ML estimates for known or invented materials:

Crystal & Space group & Method & Equivalent Debye temperature for the first phonon frequency moment [K] \\
\hline
Mn$_{3}$V$_{4}$Ge$_{2}$S$_{12}$ & R-3m, No. 166 & ML-r2SCAN+rVV10 & 436 \\
FeNbO$_{4}$ (iron(III) niobate) & C2/c, No. 15 & ML-r2SCAN & 722 \\
Th$_{3}$S$_{4}$ & R-3m, No. 166 & ML-r2SCAN+rVV10 & 328 \\
Ca5Au2O8 & Aea2 & ML-r2SCAN & 589 \\
Na3LiSi4 & Pnma & ML-r2SCAN & 408 \\
K$_{2}$PdO$_{2}$ & Cmcm, No. 63 & ML-r2SCAN+rVV10 & 472 \\
Sr(ClO$_{3}$)$_{2}$ (strontium chlorate) & Fdd2, No. 43 & ML-r2SCAN & 783 \\
ZrRh$_{2}$ & Fd-3m, No. 227 & ML-r2SCAN & 285 \\
C4H10CuCl4F6N2 & C2/c & ML-r2SCAN+rVV10 & 1806 \\
Ca$_{2}$Al$_{2}$SiO$_{7}$ (C2AS) & P2$_{1}$, No. 4 & ML-r2SCAN & 856 \\
SiGe2 & P21/c & ML-r2SCAN & 451 \\
Mg$_{6}$Sn$_{2}$Si & Immm, No. 71 & ML-r2SCAN & 355 \\
Sr2MgN2 & C2/c & ML-r2SCAN & 503 \\
C$_{2}$H$_{10}$N$_{2}$O$_{12}$S$_{4}$Cd$_{3}$ & C2/c, No. 15 & ML-r2SCAN+rVV10 & 1640 \\
RuVAs & Pnma & ML-r2SCAN & 380 \\
Tl$_{3}$CrSe$_{4}$N$_{2}$O$_{12}$ & Fm-3, No. 202 & ML-r2SCAN+U & 713 \\
FrLiCl2 & P4/nmm & ML-r2SCAN+rVV10 & 284 \\
NaTlTe & Pnma, No. 62 & ML-r2SCAN+rVV10 & 158 \\
Ba$_{3}$LiAl$_{4}$ & Pnma, No. 62 & ML-r2SCAN & 299 \\
K$_{2}$Si$_{4}$O$_{9}$ (potassium tetrasilicate) & C2/m, No. 12 & ML-r2SCAN & 939 \\
ScY$_{7}$O$_{12}$ & I2$_{1}$2$_{1}$2$_{1}$, No. 24 & ML-r2SCAN & 628 \\
Ta3As6RuO24 & R3 & ML-r2SCAN & 786 \\
GeFeZn & Pnma, No. 62 & ML-r2SCAN & 314 \\
LiYSO$_{5}$ & C2/c, No. 15 & ML-r2SCAN & 895 \\